According to ML-r2SCAN+rVV10, trigonal Nd2HoSe2 (P-3m1) has a modulus of elasticity in tension of 87 GPa.
At the ML-r2SCAN+rVV10 level, LiTlZnSe2 (P3m1) shows a modulus of elasticity in tension of 46.7 GPa.